Neural-network predictions for known or invented materials

At the ML-r2SCAN level, TiMn6Al5 in Immm, No. 71 shows an E-modulus of 136 GPa. At the ML-r2SCAN level, Ho4Zr2Zn3Ga15Fe in C2/m, No. 12 shows an E-modulus of 141 GPa. At the ML-HSE06 level, SnVF6 in C2/m, No. 12 shows an optical anisotropy Δn of 0.033. At the ML-r2SCAN + spin-orbit coupling level, K2Rb2AlRh2F17 in P21/m, No. 11 shows a valence-band spin-splitting coefficient α of 0.0000 eV Å. At the ML-r2SCAN level, PtSb5 in Cmmm, No. 65 shows an imaginary part of the dielectric constant at a wavelength of 633 nm of 29.4. According to ML-r2SCAN, TiZn5 in Cmmm, No. 65 has an Im ε_inter at ħω = 0.5 eV of 38.0. According to ML-r2SCAN, Ag2CuSeO4 in P-1, No. 2 (300 K) has an anharmonic phonon line width in % of frequency (heat-capacity-weighted average) of 5.66. At the ML-DD-r2SCANH with spin-orbit coupling level, KBaZnIO6 in F-43m, No. 216 shows a difference between the lowest direct and fundamental band gaps (E_dir − Eg) in DD-r2SCANH of 0.000 eV. According to ML-r2SCAN, Ba2PdCu in R3m, No. 160 has a maximum ρλ over the transport axes of 26.7 ×10⁻¹⁶ Ω m². At the ML-r2SCAN level, VRu2Au in P1 shows a L* of 86.3. At the ML-r2SCAN+rVV10 level, Ba5YRuO9 in C2/m, No. 12 shows a maximum local magnetic moment of 1.58 μB. According to ML-HSE06, SrLi3USiN5 in I222, No. 23 has an optical anisotropy Δn of 0.146. According to ML-r2SCAN+U, barium calcium tungsten oxide (Ba2CaWO6) in C2/m, No. 12 has a predicted V(∂Eg^dir/∂V) of -1.95 eV. According to ML-r2SCAN+rVV10 shifted to the HSE06 gap, C12H12Br2CuS4O10 in P-1, No. 2 has a η_max of an ideal 0.5 μm thick solar cell (direct transitions only) of 3.5 %. At the ML-r2SCAN level, Gd3Au2Al in P4/mmm shows a DOS at EF of 0.537 per eV per atom. According to ML-r2SCAN + spin-orbit coupling, C16Cl12BrN3S in P-1 has a spin-splitting coefficient αCB of 0.0000 eV Å. At the ML-r2SCAN+rVV10 shifted to the HSE06 gap level, C6H6ClN3O2 in Pc, No. 7 shows a predicted offset of the absorption onset above the band gap of 0.058 eV. At the ML-r2SCAN+rVV10 level, Ge12H10Li2N6P2 in P21/c, No. 14 shows an elastic constant C44 of 14.6 GPa. According to ML-r2SCAN+U, CaFeV4O12 in P1, No. 1 has an elastic constant C66 of 27.1 GPa. According to ML-r2SCAN+rVV10, Sb3Sn4 in Cmmm, No. 65 has a density of 6.89 g/cm3. According to ML-r2SCAN, LiErMo2O8 in P2/c, No. 13 has a phonon free energy at 50 K of 70.7 meV per atom. At the ML-r2SCAN level, FeIn5 in P2/m, No. 10 shows an elastic constant C13 of 37 GPa. At the ML-r2SCAN with HSE06 band edges level, the Au2Bi/Ge(001) interface (remark: this method failed a lab check) shows a ΦBp of 0.01 eV. At the ML-r2SCAN+U level, K3MgCo2F9 in P2221, No. 17 (300 K) shows a median vg (heat carriers) of 2.57 km/s.